Estimates, from a fitted model

For each compound: ML-estimated band-gap energy [eV]; ML-estimated Young's modulus [GPa]; ML-estimated characteristic Debye temperature [K]; ML-estimated melting point [K]; ML-estimated volume per atom [Å³]
KPbCO3F (P-6m2) is 4.4 45.1 249 960 16.2
TlBi₂PPb₃S₈ is 1.2 38.7 166 970 26
KInAs₀.₀₄P₁.₉₆S₇ is 2.8 26.1 208 880 25
Sr₂Mg₀.₉₇Ca₀.₀₃MoO₆ is 2.7 194 491 2200 12.3
Al₄Ga₂ZnO₁₀ is 6.4 275 717 2000 9.5
LiMg₂GaS₄ is 4.2 55 363 1400 21
HoCd₄B₃O₁₀ is 3.7 104 371 1500 11.8
Ce₃Mo₀.₉₄W₀.₀₆O₇ is 2.0 138 379 2100 14.4
K₆Ta₂.₆Nb₁.₄S₂₂ is 1.9 27.0 202 950 25
CaTb₂O₄ (Pnma) is 5.2 158 412 2300 14.2
Tl₀.₇Cs₀.₃Cr₅Se₈ is 0.67 75 236 1400 21
PIrO is 2.3 359 461 2000 12.2
NiBaPO₄F is 4.5 112 423 1600 12.7
Mg5Se0.8O0.2Te4 is 3.0 36.5 210 1400 30
La₀.₀₅Ce₀.₉₅ScO₃ is 3.4 209 503 2500 13.2
LiRu₃(TaO₃)₄ is 1.1 216 424 1700 11.3
HfSnSe4 is 1.0 49.4 188 1200 26
Rb₂TeF₆ is 5.0 25.4 190 790 18.1
MnRh₀.₁Pt₀.₉F₆ is 2.3 45.3 255 830 13.2
FeN2O6 is 2.9 31.5 284 590 12.7
CsTaP₂O₈ is 4.6 64 306 1500 16.3
ZnO₀.₉₇H₀.₀₃ is 3.3 115 419 2000 12.0
Sn₀.₀₃₅Te₀.₆PbSe₀.₃₁₅S₀.₀₅ is 0.27 60 169 1100 31
Li2ScPCd2As2 is 0.9 90 312 1300 19.6